ML-r²SCAN+rVV10 with HSE06 band edges predicts that the Ir(111) [Fm-3m]/NaI(100) [Fm-3m] contact (remark: this method failed a lab check) has an electron barrier of 2.07 eV.

ML-r²SCAN+rVV10 with HSE06 band edges predicts that the CoSi₂(111)–single-layer SnSe interface (remark: this method failed a lab check) has an electron barrier of 1.02 eV.